ML-r2SCAN+rVV10 predicts that an In(101)/MgTiO3(10−14) stack (remark: this method failed a lab check) has an interface separation energy of 0.5 J/m2.